Estimates for ideal, clean interfaces

compound & functional & remark & result \\
\hline
TaC (100) on TaON (100) & ML-predicted r2SCAN+rVV10 & this method failed a lab check: work of separation & separation work 1.3 J/m2 \\
AuSn$_{4}$ (010) on BaAu$_{2}$O$_{4}$ (100) & ML-predicted r2SCAN+rVV10 & this method failed a lab check: work of separation & separation work 2.1 J/m2 \\
Rh (111)/TaC (001) & ML-predicted r2SCAN+rVV10 & this method has passed no lab check, and failed one on pairs that react & ideal work of separation (W$_{sep}$) 3.9 J/m2 \\
RhTe (10$\bar{1}$0) on V$_{3}$B$_{2}$ (100) & ML-predicted r2SCAN+rVV10 & - & separation work 3.2 J/m2 \\
Ni (100) on Ti$_{6}$Ge$_{5}$ (010) & ML-predicted r2SCAN+rVV10 & - & separation work 4 J/m2 \\
Ho (10$\bar{1}$0) on IrSi (011) & ML-predicted r2SCAN+rVV10 & - & separation work 4.1 J/m2 \\
Cr$_{5}$B$_{3}$ (101) on SrSnO$_{3}$ (001) & ML-predicted r2SCAN+rVV10 & this method failed a lab check: work of separation & separation work 3 J/m2 \\
Gd$_{2}$BiO$_{2}$ (001) on TiB$_{2}$ (10$\bar{1}$2) & ML-predicted r2SCAN+rVV10 & - & separation work 2.7 J/m2 \\